Estimates for ideal, clean interfaces

| compound | theory | remark | work of separation [J/m²] |
|---|---|---|---|
| Bi<sub>4</sub>Se<sub>3</sub> (0001) (R-3m)/indium monotelluride (111) (Fm-3m) interface | surrogate r2SCAN+rVV10 | - | 0.66 |
| CuAl (10-1) (C2/m)/SrCaSi (001) (Pnma) interface | surrogate r2SCAN+rVV10 | this method failed a lab check: work of separation | 1.85 |
| R-3m CaGa2As2(10-14) on Fd-3m Si(100) | surrogate r2SCAN+rVV10 | - | 1.29 |
| antimony telluride (0001) (R-3m)/Sr<sub>3</sub>GaN<sub>3</sub> (0001) (P6<sub>3</sub>/m) interface | surrogate r2SCAN+rVV10 | - | 0.58 |
| R-3m LiPb(11-20) on I4/mmm Ba2ZnN2(001) | surrogate r2SCAN+rVV10 | this method failed a lab check: work of separation | 0.68 |
| iridium (100) (Fm-3m)/bismuth (01-12) (R-3m) interface | surrogate r2SCAN+rVV10 | - | 3 |
| palladium diarsenide (110) (Pa-3)/zinc gallate (100) (Fd-3m) interface | surrogate r2SCAN+rVV10 | this method failed a lab check: work of separation | 1.22 |
| TaNi<sub>3</sub> (010) (Pmmn)/yttrium monosilicide (001) (Cmcm) interface | surrogate r2SCAN+rVV10 | - | 3.49 |
| SrSn<sub>2</sub>As<sub>2</sub> (0001) (R-3m)/LaRh<sub>2</sub> (111) (Fd-3m) interface | surrogate r2SCAN+rVV10 | - | 1.51 |
| Ti<sub>5</sub>Te<sub>4</sub> (110) (I4/m)/FeAl<sub>3</sub>Si<sub>2</sub> (100) (Pbcn) interface | surrogate r2SCAN+rVV10 | - | 0.87 |
| chrome carbide (001) (Pnma)/RbO (011) (Immm) interface | surrogate r2SCAN+rVV10 | this method failed a lab check: work of separation | 0.58 |
| dirhodium phosphide (100) (Fm-3m)/lanthanum stannate (100) (Fd-3m) interface | surrogate r2SCAN+rVV10 | this method failed a lab check: work of separation | 1.22 |
| LuPd (111) (Pm-3m)/yttrium monosilicide (010) (Cmcm) interface | surrogate r2SCAN+rVV10 | - | 2.31 |
| iron (110) deposited on barium sulfate (100) | surrogate r2SCAN+rVV10 | this method failed a lab check: a work of adhesion's change between two substrates | 0.71 |
| barium (110) deposited on calcium stannate (001) | surrogate r2SCAN+rVV10 | this method failed a lab check: a work of adhesion's change between two substrates | 2.49 |
| ThRh<sub>3</sub> (100) (Pm-3m)/strontium sulfide (100) (Fm-3m) interface | surrogate r2SCAN+rVV10 | this method failed a lab check: work of separation | 1.7 |
| pentamolybdenum trisilicide (100) (I4/mcm)/MgAu (110) (Pm-3m) interface | surrogate r2SCAN+rVV10 | - | 2.69 |
| barium selenide (100) (Fm-3m)/magnesium telluride (10-10) (P6<sub>3</sub>mc) interface | surrogate r2SCAN+rVV10 | - | 0.5 |
| tantalum nitride (11-20) (P-62m)/AuSn (10-10) (P6<sub>3</sub>/mmc) interface | surrogate r2SCAN+rVV10 | - | 1.15 |
| LaRu<sub>2</sub> (110) (Fd-3m)/zirconium (0001) (P6<sub>3</sub>/mmc) interface | surrogate r2SCAN+rVV10 | - | 4.17 |
| platinum diselenide (0001) (P-3m1)/GST124 (0001) (R-3m) interface | surrogate r2SCAN+rVV10 | this method failed a lab check: work of separation | 0.31 |
| aluminum (001) deposited on Zr-terminated calcium zirconate (010) | surrogate r2SCAN+rVV10 | this method failed a lab check: a work of adhesion's change between two substrates | 1.36 |
| I4/mcm TiSb2(112) on Pm-3m TmIn3(111) | surrogate r2SCAN+rVV10 | - | 1.65 |
| titanium aluminide (101) deposited on TiAl-terminated Ti<sub>3</sub>AlC (001) | surrogate r2SCAN+rVV10 | this method has passed no lab check, and failed one on pairs that react | 3.11 |
| nickel monoaluminide (110) (Pm-3m)/Bi<sub>12</sub>GeO<sub>20</sub> (110) (I23) interface | surrogate r2SCAN+rVV10 | this method failed a lab check: work of separation | 1.37 |
| germanium (100) (Fd-3m)/magnesium sulfide (100) (Fm-3m) interface | surrogate r2SCAN+rVV10 | - | 0.51 |
| platinum (111) deposited on TiAl-terminated Ti<sub>3</sub>AlC (001) | surrogate r2SCAN+rVV10 | this method has passed no lab check, and failed one on pairs that react | 5.14 |
| zirconium monotelluride (10-10) (P-6m2)/dicesium trisulfide (010) (Cmc2<sub>1</sub>) interface | surrogate r2SCAN+rVV10 | this method failed a lab check: work of separation | 0.29 |
| platinum (001) deposited on magnesium silicon nitride (100) | surrogate r2SCAN+rVV10 | this method failed its lab check | 2.51 |
| scandium niobate (110) (P2/c)/palladium disulfide (001) (Pbca) interface | surrogate r2SCAN+rVV10 | - | 0.48 |
| P6/mmm TaB2(0001) on Pnma IrGe(001) | surrogate r2SCAN+rVV10 | - | 4.34 |
| Fm-3m HgPo(100) on Fm-3m Al(100) | surrogate r2SCAN+rVV10 | - | 1.24 |